Neural-network predictions (not simulated directly):

ML-r2SCAN+rVV10 shifted to the HSE06 gap run on US4Br (P-1) finished: α at 589 nm (direct transitions only) = 5.1 per μm
ML-r2SCAN shifted to the HSE06 gap run on double half-Heusler InNi2Ti2Sb finished: α at 589 nm (direct transitions only) = 65.6 per μm
ML-r2SCAN+rVV10 shifted to the HSE06 gap run on monoclinic Bi2LaNa3S6 (C2/m, #12) finished: α at 589 nm (direct transitions only) = 0.0 per μm
ML-r2SCAN+U+rVV10 shifted to the HSE06 gap run on Cs2KNaCe2CrCl12 (Fm-3m) finished: α at 589 nm (direct transitions only) = 0.0 per μm